Machine-learning estimates, not calculations

o-HfO2 (Pca2_1), Be-for-Hf substitution paired with a P-for-O substitution (Be_Hf–P_O) / ML-hybrid DFT (HSE06) (remark: shallow levels aren't counted) / trap level E_t − E_v (+1/+3) 2.7 eV
alpha-Al2O3, Be-for-Al substitution paired with a Ge-for-Al substitution (Be_Al–Ge_Al) / estimated hybrid DFT (HSE06) (remark: shallow levels aren't counted) / trap level E_t − E_v (+1/+2) 0.46 eV